Output of a DFT surrogate for possibly hypothetical materials (not first-principles results):

We ran ML-r2SCAN on CuNiO<sub>6</sub>Sn<sub>2</sub> [C2/c] and found that its m<sub>e</sub>* is 2.29 m_0.
We ran ML-r2SCAN on MgZnAs2S7 [P21/c] and found that its m<sub>e</sub>* is 1.25 m_0.
We ran ML-r2SCAN on AgNbO3 [R-3] and found that its m<sub>e</sub>* is 2.12 m_0.
When AgBr<sub>6</sub>Cs<sub>2</sub>Lu [Fm-3m] is calculated with ML-r2SCAN+rVV10, the m<sub>e</sub>* is 0.32 m_0.
When Bi<sub>3</sub>O<sub>10</sub>W<sub>2</sub> [P-1] is calculated with ML-r2SCAN, the m<sub>e</sub>* is 2.17 m_0.
When RbAsO2(IO3)2 [P21/c] is calculated with ML-r2SCAN, the m<sub>e</sub>* is 2.24 m_0.
We ran ML-r2SCAN+rVV10 on AlAsCd<sub>2</sub>S<sub>2</sub> [Imm2] and found that its m<sub>e</sub>* is 0.162 m_0.
When Mg<sub>4</sub>O<sub>5</sub>Zn [I4/m] is calculated with ML-HSE06 with spin-orbit coupling where it matters, over all directions, the m<sub>e</sub>* is 0.35 m_0.
We ran ML-r2SCAN+rVV10 on C<sub>15</sub>H<sub>10</sub>BrAuO [P-1] and found that its m<sub>e</sub>* is 4.4 m_0.
We ran ML-r2SCAN+rVV10 on CdGa<sub>4</sub>P<sub>4</sub>Te [R3m] and found that its m<sub>e</sub>* is 0.210 m_0.
We ran ML-r2SCAN+rVV10 on C6H9ClN2 [P21] and found that its m<sub>e</sub>* is 4.9 m_0.
When K<sub>2</sub>Se<sub>4</sub>SnSr [Pm] is calculated with ML-r2SCAN+rVV10, the m<sub>e</sub>* is 0.38 m_0.
We ran ML-r2SCAN on Be<sub>5</sub>CaP<sub>4</sub> [P2<sub>1</sub>/c] and found that its m<sub>e</sub>* is 0.41 m_0.
We ran ML-r2SCAN+rVV10 on Fr3Li4Y3Al4Se14 [Cmc21] and found that its m<sub>e</sub>* is 0.80 m_0.
When ClIn<sub>2</sub>S<sub>4</sub>Sc [C2/m] is calculated with ML-r2SCAN+rVV10, the m<sub>e</sub>* is 0.73 m_0.
We ran ML-r2SCAN+rVV10 on EuF<sub>3</sub>Rb [Pnma] and found that its m<sub>e</sub>* is 0.49 m_0.